crystal, space group, method, remark, theoretical minimum κL [W/m-K]
monoclinic Pt2Ir6Zr2YLa, "Pm, No. 6", ML-DFT (r2SCAN), "probably metallic, and in good metals electrons carry most of the heat", 0.74
hexagonal Re3Zr3Ge2Si, "P-62m, No. 189", ML-DFT (r2SCAN), "probably metallic, and in good metals electrons carry most of the heat", 1.0
La2Au4SnGe3, P-4m2, ML-DFT (r2SCAN), "probably metallic, and in good metals electrons carry most of the heat", 0.48
tetragonal Mg-Nb-Ga compound MgNb5Ga, "P4/mmm, No. 123", ML-DFT (r2SCAN), "probably metallic, and in good metals electrons carry most of the heat", 0.81
rhombohedral tantalum indium sulfide Ta3InS8, "R-3m, No. 166", ML-r2SCAN+rVV10, "probably metallic, and in good metals electrons carry most of the heat", 0.50
TiMnAs2, Pmn21, ML-DFT (r2SCAN), "probably metallic, and in good metals electrons carry most of the heat", 1.0
triclinic Ca5Sr15Se12S8, "P-1, No. 2", ML-r2SCAN+rVV10, -, 0.62
monoclinic cobalt trifluoride (CoF3), "P2_1/m, No. 11", ML-DFT (r2SCAN), -, 1.1
tetragonal lanthanum scandium iridium germanide La2ScIr4Ge3, "P-4m2, No. 115", ML-DFT (r2SCAN), "probably metallic, and in good metals electrons carry most of the heat", 0.68
rhombohedral Sr-Ca-Cu-Al compound SrCaCuAl, "R3m, No. 160", ML-r2SCAN+rVV10, "probably metallic, and in good metals electrons carry most of the heat", 0.39
rhombohedral Sc-Ni-Ag-Ga compound Sc4NiAg2Ga, "R-3m, No. 166", ML-DFT (r2SCAN), "probably metallic, and in good metals electrons carry most of the heat", 0.79
triclinic C13H12Ta2Zn, "P-1, No. 2", ML-r2SCAN+rVV10, -, 0.79